Q: What does ML-r²SCAN give for Ti5VIn6CoAs2Pd2 in Pbam?
A: The heat of formation is -0.48 eV per atom.

Q: What does ML-r²SCAN give for trigonal N3O6Sc7 in P-31m, #162?
A: The heat of formation is -3.11 eV per atom.

Q: What does ML-r²SCAN give for orthorhombic N8Sc5Ta2 in Immm, #71?
A: The heat of formation is -1.87 eV per atom.

Q: What does ML-HSE06 give for Cd4Al6O13 in I-43m?
A: The heat of formation is -2.42 eV per atom.

Q: What does ML-r2SCAN+rVV10 give for tetragonal Cd3Dy2Na2 in I4/mmm, #139?
A: The heat of formation is -0.20 eV per atom.

Q: What does ML-r²SCAN give for SmZnBi in Pnma?
A: The heat of formation is -0.66 eV per atom.

Q: What does ML-r²SCAN give for orthorhombic I5NaSn2 in Cmcm, #63?
A: The heat of formation is -0.72 eV per atom.

Q: What does ML-r²SCAN give for orthorhombic SbSr5 in Amm2, #38?
A: The heat of formation is -0.44 eV per atom.

Task: estimate the ML-r²SCAN result for GeMoO4 in Pnna.
Answer: heat of formation -1.83 eV per atom

Task: estimate the ML-r²SCAN result for tetragonal CoIn5Ti in P4/mmm, #123.
Answer: heat of formation -0.05 eV per atom

Task: estimate the ML-r²SCAN result for monoclinic CoRu7 in P2/m, #10.
Answer: heat of formation 0.09 eV per atom

Task: estimate the ML-r²SCAN result for Dy4C3O in Pm-3m.
Answer: heat of formation -1.06 eV per atom